Properties predicted by machine learning

Sb3O4F (P2_1/c, No. 14), (100) surface plane, from the bulk band edges
functional: ML-HSE06
ionization potential (IP): 6.35 eV

magnesium zinc oxide Mg2ZnO3 (P-3m1, No. 164), (10-10) surface plane, from the bulk band edges
functional: ML-HSE06
ionization potential (IP): 8.70 eV

samarium manganese cobalt sulfide Sm2MnCo5S11 (P-1, No. 2), (12-1) surface plane, from the bulk band edges
functional: ML-r2SCAN
remark: 4f levels left out
ionization potential (IP): 5.37 eV

calcium tin oxide CaSn2O5 (P-1, No. 2), (110) surface plane, from the bulk band edges
functional: ML-r2SCAN
ionization potential (IP): 6.89 eV

SrCaFeNbO6 (Cc, No. 9), (010) surface plane, from the bulk band edges
functional: ML-r2SCAN+rVV10
ionization potential (IP): 6.25 eV

BaCaHf4Sn2O14 (P1, No. 1), (-221) surface plane, from the bulk band edges
functional: ML-r2SCAN
ionization potential (IP): 6.71 eV

Zn2InFeO5 (P63/mmc), (11-20) surface, from the bulk band edges
functional: ML-r2SCAN
ionization potential (IP): 5.69 eV

potassium lithium thorium oxide KLi3ThO4 (P2_1/m, No. 11), (101) surface plane, from the bulk band edges
functional: ML-r2SCAN
ionization potential (IP): 4.05 eV

calcium magnesium cadmium oxide Ca3MgCdO5 (Cm, No. 8), (011) surface plane, from the bulk band edges
functional: ML-r2SCAN
ionization potential (IP): 4.54 eV

CoO2 (C2/m), (11-1) surface, from the bulk band edges
functional: ML-HSE06
ionization potential (IP): 8.63 eV

BaSiSe2S (P2_1, No. 4), (101) surface plane, from the bulk band edges
functional: ML-HSE06
ionization potential (IP): 5.90 eV

TmGa2O4Br (P4/mmm, No. 123), (110) surface plane, from the bulk band edges
functional: ML-r2SCAN
remark: 4f levels left out
ionization potential (IP): 7.27 eV